Neural-network predictions for real and hypothetical materials (not simulated directly):

We ran ML-DFT (r2SCAN) on an OsTl/a-SiO2 gate stack (remark: a learned potential made the glass) and found that its rigid work of separation is 0.13 J/m^2.